{"formula": "amorphous SiO2/HfO2 with an oxide layer of 50% Dy and 50% Lu", "xc": "ML-r²SCAN", "remark": "a learned potential made the glass; this method failed a lab check; the HfO2 is largely crystalline", "shift in threshold voltage [V]": -0.309}
{"formula": "a-SiO2/a-HfO2 (oxide layer: 50% Ca + 50% Te)", "xc": "ML-r²SCAN", "remark": "a learned potential made the glass; this method failed a lab check; the HfO2 is largely crystalline", "shift in threshold voltage [V]": -0.746}
{"formula": "a-SiO2/a-HfO2 (oxide layer: 75% Lu + 25% La)", "xc": "ML-r²SCAN", "remark": "a learned potential made the glass; this method failed a lab check; the HfO2 is largely crystalline", "shift in threshold voltage [V]": -0.348}
{"formula": "amorphous SiO2/HfO2 with an oxide layer of 50% Ag and 50% Po", "xc": "ML-r²SCAN", "remark": "a learned potential made the glass; this method failed a lab check; the HfO2 is largely crystalline", "shift in threshold voltage [V]": -0.907}
{"formula": "amorphous SiO2/HfO2 with an oxide layer of 75% Zr and 25% Yb", "xc": "ML-r²SCAN", "remark": "a learned potential made the glass; this method failed a lab check; the HfO2 is largely crystalline", "shift in threshold voltage [V]": -0.101}
{"formula": "amorphous SiO2/HfO2 with an oxide layer of Po", "xc": "ML-r²SCAN", "remark": "a learned potential made the glass; this method failed a lab check; the HfO2 is largely crystalline", "shift in threshold voltage [V]": -0.844}
{"formula": "a-SiO2/a-HfO2 (oxide layer: 75% Y + 25% P)", "xc": "ML-r²SCAN", "remark": "a learned potential made the glass; this method failed a lab check; the HfO2 is largely crystalline", "shift in threshold voltage [V]": -0.345}
{"formula": "a-SiO2/a-HfO2 (oxide layer: 50% Mg + 50% Y)", "xc": "ML-r²SCAN", "remark": "a learned potential made the glass; this method failed a lab check; the HfO2 is largely crystalline", "shift in threshold voltage [V]": -0.371}
{"formula": "a-SiO2/a-HfO2 (oxide layer: 75% P + 25% Ga)", "xc": "ML-r²SCAN", "remark": "a learned potential made the glass; this method failed a lab check; the HfO2 is largely crystalline", "shift in threshold voltage [V]": -0.298}
{"formula": "a-SiO2/a-HfO2 (oxide layer: 50% Be + 50% Te)", "xc": "ML-r²SCAN", "remark": "a learned potential made the glass; this method failed a lab check; the HfO2 is largely crystalline", "shift in threshold voltage [V]": -0.420}
{"formula": "a-SiO2/a-HfO2 (oxide layer: 50% Ca + 50% Ge)", "xc": "ML-r²SCAN", "remark": "a learned potential made the glass; this method failed a lab check; the HfO2 is largely crystalline", "shift in threshold voltage [V]": -0.467}
{"formula": "amorphous SiO2/HfO2 with an oxide layer of 75% Ta and 25% Ca", "xc": "ML-r²SCAN", "remark": "a learned potential made the glass; this method failed a lab check; the HfO2 is largely crystalline", "shift in threshold voltage [V]": -0.316}
{"formula": "amorphous SiO2/HfO2 with an oxide layer of 75% Po and 25% Dy", "xc": "ML-r²SCAN", "remark": "a learned potential made the glass; this method failed a lab check; the HfO2 is largely crystalline", "shift in threshold voltage [V]": -0.785}
{"formula": "a-SiO2/a-HfO2 (oxide layer: 50% Dy + 50% Gd)", "xc": "ML-r²SCAN", "remark": "a learned potential made the glass; this method failed a lab check; the HfO2 is largely crystalline", "shift in threshold voltage [V]": -0.416}
{"formula": "a-SiO2/a-HfO2 (oxide layer: 75% Mg + 25% Y)", "xc": "ML-r²SCAN", "remark": "a learned potential made the glass; this method failed a lab check; the HfO2 is largely crystalline", "shift in threshold voltage [V]": -0.366}
{"formula": "a-SiO2/a-HfO2 (oxide layer: 50% Rb + 50% Nb)", "xc": "ML-r²SCAN", "remark": "a learned potential made the glass; this method failed a lab check; the HfO2 is largely crystalline", "shift in threshold voltage [V]": -1.219}
{"formula": "a-SiO2/a-HfO2 (oxide layer: 50% Ag + 50% Zr)", "xc": "ML-r²SCAN", "remark": "a learned potential made the glass; this method failed a lab check; the HfO2 is largely crystalline", "shift in threshold voltage [V]": -0.677}
{"formula": "amorphous SiO2/HfO2 with an oxide layer of 75% Mo and 25% V", "xc": "ML-r²SCAN", "remark": "a learned potential made the glass; this method failed a lab check; the HfO2 is largely crystalline", "shift in threshold voltage [V]": -0.240}
{"formula": "a-SiO2/a-HfO2 (oxide layer: 75% La + 25% W)", "xc": "ML-r²SCAN", "remark": "a learned potential made the glass; this method failed a lab check; the HfO2 is largely crystalline", "shift in threshold voltage [V]": -0.503}
{"formula": "a-SiO2/a-HfO2 (In oxide layer, 10.9×10¹⁴ cations cm⁻²)", "xc": "ML-r²SCAN", "remark": "a learned potential made the glass; this method failed a lab check; the HfO2 is largely crystalline", "shift in threshold voltage [V]": -0.168}
{"formula": "a-SiO2/a-HfO2 (oxide layer: 50% Lu + 50% Sc)", "xc": "ML-r²SCAN", "remark": "a learned potential made the glass; this method failed a lab check; the HfO2 is largely crystalline", "shift in threshold voltage [V]": -0.188}
{"formula": "a-SiO2/a-HfO2 (oxide layer: 50% Tb + 50% Tm)", "xc": "ML-r²SCAN", "remark": "a learned potential made the glass; this method failed a lab check; the HfO2 is largely crystalline", "shift in threshold voltage [V]": -0.329}
{"formula": "a-SiO2/a-HfO2 (oxide layer: 75% Ho + 25% Ta)", "xc": "ML-r²SCAN", "remark": "a learned potential made the glass; this method failed a lab check; the HfO2 is largely crystalline", "shift in threshold voltage [V]": -0.235}
{"formula": "a-SiO2/a-HfO2 (oxide layer: 75% Ra + 25% Lu)", "xc": "ML-r²SCAN", "remark": "a learned potential made the glass; this method failed a lab check; the HfO2 is largely crystalline", "shift in threshold voltage [V]": -0.906}